{"formula": "monoclinic BaLiMn2Si4O12", "sg": "#12", "xc": "ML-hybrid DFT (HSE06)", "estimated band gap [eV]": 2.3}
{"formula": "tetragonal Y8Sn5P", "sg": "#82", "xc": "ML-DFT (r2SCAN)", "plasma frequency [eV]": 1.4}